CaYAlSiO6 (space group Pc), Ca-site P, growth conditions giving the lowest defect formation energy by ML-r²SCAN with HSE06 band edges (remark: further charges may be stable) -> energy of defect formation with the Fermi level at the gap centre 3.2 eV
Ti (space group P6_3/mmc), Se at infinite dilution by ML-r2SCAN -> solution enthalpy referenced to the pure solute element -1.1 eV
RaCaRhF7 (space group P2_1/c) by ML-r²SCAN+U -> rigidity modulus 23 GPa
YTaC2 (space group R-3m) by ML-r2SCAN -> formation energy from the elements -0.6 eV/atom
hexagonal Ni3N(0001) on a cubic Cu3TaS4(110) substrate by ML-r²SCAN+rVV10 (remark: this method failed a lab check) -> separation work 1.9 J/m²
Ag2SeO3 (space group P2_1/c), O-site S by ML-r²SCAN with HSE06 band edges (remark: further charges may be stable) -> E(1+/0) - E_VBM 0.7 eV
Rb2AgVSe4 (0 1 1) (space group Fddd), from the bulk band edges by ML-r²SCAN+rVV10 -> valence band maximum below the vacuum level 4.2 eV
In0.6875Ga0.3125As/GaSb on In0.6875Ga0.3125As(001) by ML-HSE06 + spin-orbit coupling (remark: this method failed a lab check) -> valence-band edge of In0.6875Ga0.3125As above that of GaSb -0.7 eV
amorphous Be0.9Ba0.1O0.86N0.1–GaN interface by ML-r²SCAN with hybrid band edges (remark: a learned potential made the glass; this method failed a lab check) -> conduction-band edge of Be0.9Ba0.1O0.86N0.1 above that of GaN 2.5 eV
Zr5Pb3/InGaAs2(110) stack by ML-r2SCAN -> interfacial energy -0.5 J/m²
Nb3Mo2C (space group P4132) by ML-r2SCAN -> average linear thermal expansion coefficient at 300 K 5 10⁻⁶/K
amorphous La26Sb29Te45 by ML-r²SCAN with HSE06's shift (remark: a learned potential made the glass; this method failed a lab check) -> estimated Tauc gap 1.2 eV
a-Ga0.13As0.26Te0.33Se0.28 by ML-HSE06 (remark: a learned potential made the glass) -> estimated electronic gap not counting tail states 1.6 eV
SrSI (space group C2/m), As on S's site by an ML model of the study of a defect (r²SCAN+rVV10, against HSE06's band edges) (remark: further charges may be stable) -> mid-gap defect formation energy in the most favourable chemical-potential limit 2.7 eV
RbFe3S3O8F6 (space group C2/c) by ML-HSE06 -> estimated band gap Eg 1.7 eV
Ca4Ru3Au (space group P4/mmm), pair of Au_Ru and Ru_Au antisite defects, charge: 0 by ML-r2SCAN -> formation energy of a pair of neighbouring anti-site defects -0.2 eV